Output of a DFT surrogate for real and hypothetical materials (not simulated directly)

Within ML-r²SCAN+rVV10, amorphous Al$_{17.6}$Zr$_{14.6}$Ba$_{6.1}$O$_{61.7}$ (remark: a learned potential made the glass) is found to have an E-modulus of 105 GPa.
Within ML-r²SCAN+rVV10, glassy La0.76Ti0.24O1.62 (remark: a learned potential made the glass) is found to have an E-modulus of 85 GPa.
Within ML-r²SCAN+rVV10, amorphous niobium-germanium-tellurium-selenium (39 at.% Nb, 28 at.% Ge, 6 at.% Te and 27 at.% Se) (remark: a learned potential made the glass) is found to have an E-modulus of 73 GPa.
amorphous copper-tungsten-hafnium-tantalum (39 at.% Cu, 33 at.% W, 15 at.% Hf and 13 at.% Ta) was studied in ML-DFT (r2SCAN) (remark: a learned potential made the glass; the modulus is about 15% above a fully relaxed glass's), where its E-modulus equals 137 GPa.
amorphous Si$_{22.9}$Zr$_6$Al$_{6.3}$O$_{59.6}$N$_{5.2}$ was studied in ML-r²SCAN+rVV10 (remark: a learned potential made the glass), where its E-modulus equals 89 GPa.
amorphous Nb$_{15.7}$Hf$_{15.1}$O$_{69.3}$ was studied in ML-r²SCAN+rVV10 (remark: a learned potential made the glass), where its E-modulus equals 102 GPa.
amorphous indium-germanium-tellurium-selenium (20 at.% In, 8 at.% Ge, 18 at.% Te and 54 at.% Se) was studied in ML-r²SCAN+rVV10 (remark: a learned potential made the glass), where its E-modulus equals 24 GPa.
Within ML-r²SCAN+rVV10, amorphous Al69Pb31 oxide (remark: a learned potential made the glass) is found to have an E-modulus of 73 GPa.
amorphous scandium-copper (52 at.% Sc and 48 at.% Cu) was studied in ML-DFT (r2SCAN) (remark: a learned potential made the glass; the modulus is about 15% above a fully relaxed glass's), where its E-modulus equals 61 GPa.
amorphous Ta$_{30.1}$O$_{59.4}$N$_{10.5}$ was studied in ML-r²SCAN+rVV10 (remark: a learned potential made the glass), where its E-modulus equals 109 GPa.
Within ML-r²SCAN+rVV10, amorphous Ca67As21Al12 oxide (remark: a learned potential made the glass) is found to have an E-modulus of 74 GPa.
Within ML-r²SCAN+rVV10, amorphous tungsten-silicon-boron-hydrogen (33 at.% W, 16 at.% Si, 33 at.% B and 18 at.% H, ρ = 1.967 g/cm³) (remark: a learned potential made the glass) is found to have an E-modulus of 173 GPa.
amorphous germanium-tellurium-sulfur (35 at.% Ge, 7 at.% Te and 58 at.% S) was studied in ML-r²SCAN+rVV10 (remark: a learned potential made the glass), where its E-modulus equals 19 GPa.
Within ML-r²SCAN+rVV10, amorphous arsenic-tellurium-selenium (4 at.% As, 7 at.% Te and 89 at.% Se) (remark: a learned potential made the glass) is found to have an E-modulus of 12 GPa.
Within ML-r²SCAN+rVV10, amorphous (Hf$_{0.58}$Ti$_{0.42}$)O$_2$ (remark: a learned potential made the glass) is found to have an E-modulus of 139 GPa.
Within ML-r²SCAN+rVV10, glassy PZrOxNy (P:Zr = 66:34, O:N = 45:55) (remark: a learned potential made the glass) is found to have an E-modulus of 126 GPa.
Within ML-r²SCAN+rVV10, amorphous Cu80Sr12Al8 oxide (remark: a learned potential made the glass) is found to have an E-modulus of 72 GPa.
Within ML-r²SCAN+rVV10, amorphous Y$_{20.8}$Al$_{14.5}$Hf$_{3.9}$O$_{60.8}$ (remark: a learned potential made the glass) is found to have an E-modulus of 124 GPa.
amorphous gold-zirconium-boron (64 at.% Au, 13 at.% Zr and 23 at.% B) was studied in ML-DFT (r2SCAN) (remark: a learned potential made the glass; the modulus is about 15% above a fully relaxed glass's), where its E-modulus equals 87 GPa.
Within ML-r²SCAN+rVV10, amorphous tin-germanium-selenium (28 at.% Sn, 50 at.% Ge and 22 at.% Se) (remark: a learned potential made the glass) is found to have an E-modulus of 51 GPa.
amorphous Si57Ta18Ca15La10 oxynitride with 18% N was studied in ML-r²SCAN+rVV10 (remark: a learned potential made the glass), where its E-modulus equals 88 GPa.
Within ML-r²SCAN+rVV10, amorphous indium-antimony-selenium (18 at.% In, 15 at.% Sb and 67 at.% Se) (remark: a learned potential made the glass) is found to have an E-modulus of 24 GPa.
amorphous In19Sn7Se74 was studied in ML-r²SCAN+rVV10 (remark: a learned potential made the glass), where its E-modulus equals 24 GPa.
Within ML-r²SCAN+rVV10, amorphous Sn82Mg11Co7 oxide (remark: a learned potential made the glass) is found to have an E-modulus of 128 GPa.
Within ML-r²SCAN+rVV10, amorphous Ta$_{15.8}$Mg$_{11.8}$P$_{6.1}$O$_{66.4}$ (remark: a learned potential made the glass) is found to have an E-modulus of 91 GPa.
amorphous SiC$_{0.491}$N$_{0.263}$ (ρ = 2.965 g/cm³) was studied in ML-r²SCAN+rVV10 (remark: a learned potential made the glass), where its E-modulus equals 261 GPa.
Within ML-r²SCAN+rVV10, amorphous Si$_{24.5}$Al$_{6.4}$W$_{2.7}$O$_{66.5}$ (remark: a learned potential made the glass) is found to have an E-modulus of 65 GPa.
Within ML-r²SCAN+rVV10, amorphous In96Ni4 oxide (remark: a learned potential made the glass) is found to have an E-modulus of 109 GPa.
amorphous Si67Ba20Al13 oxynitride with 59% N was studied in ML-r²SCAN+rVV10 (remark: a learned potential made the glass), where its E-modulus equals 115 GPa.
Within ML-r²SCAN+rVV10, amorphous Ge$_{36.5}$Y$_{2.3}$O$_{30.6}$N$_{30.6}$ (remark: a learned potential made the glass) is found to have an E-modulus of 104 GPa.
Within ML-r²SCAN+rVV10, amorphous gallium-silicon-tellurium-sulfur (39 at.% Ga, 10 at.% Si, 27 at.% Te and 24 at.% S) (remark: a learned potential made the glass) is found to have an E-modulus of 41 GPa.
amorphous Al51Nb34Sn15 oxide was studied in ML-r²SCAN+rVV10 (remark: a learned potential made the glass), where its E-modulus equals 121 GPa.